crystal, method, remark, E_form [eV atom⁻¹]
amorphous Si60La35Mg5 oxide, ML-r2SCAN, a learned potential made the glass, -3.23